Task: estimate the ML-r2SCAN with HSE06's shift result for amorphous Si0.85La0.15O0.16N1.176 (remark: a learned potential made the glass; this method failed a lab check).
Answer: n at 633 nm 2.072